Surrogate-model predictions for possibly hypothetical materials

tetragonal LaOF(001)/SnSe(100) [Pnma] interface by ML-r²SCAN+rVV10 with HSE06 band edges => valence band step from SnSe to LaOF -2.42 eV
Tl(0001)/single-layer phosphorene contact by ML-r²SCAN+rVV10 with HSE06 band edges (remark: this method failed a lab check) => electron injection barrier 0.29 eV
a-HfAlGaSiOxNy (Hf:Al:Ga:Si = 42:24:23:11, O:N = 91:9) by ML-r²SCAN+rVV10 (remark: a learned potential made the glass) => Young's modulus 137 GPa
ScNi9In2 [#166] by ML-r²SCAN (remark: without LO-TO splitting) => top zone-centre optical mode 315 cm-1
I41/a SrWO4(001) on P43212 ZnP2(001) by ML-r²SCAN+rVV10 (remark: this method failed a lab check) => ideal work of separation (W_sep) 0.56 J/m^2
TiTaPdCoAs2 [#11], (100) facet by ML-r²SCAN => E_vac − E_F 4.00 eV
Lu/a-ZrO2 interface by ML-r²SCAN (remark: a learned potential made the glass) => rigid work of separation 5.23 J/m^2
SrGe4AlSn2 [R-3m] by ML-r²SCAN => unscreened plasma frequency 3.28 eV